Values estimated by a neural network for materials that may not exist (not simulated directly):

## monoclinic AuTl3Bi (space group C2/m, No. 12), (20-1) surface plane
ML-DFT (r2SCAN) results
work function: 3.71 eV

## Li2Pd2H3 (space group P4/mmm), (101) surface
ML-DFT (PBEsol) results
work function: 3.72 eV

## orthorhombic In2Te (space group Immm, No. 71), (001) surface plane
ML-r2SCAN+D4 results
work function: 3.89 eV

## orthorhombic Ti3IrN (space group Cmcm, No. 63), (100) surface plane
ML-DFT (r2SCAN) results
work function: 3.34 eV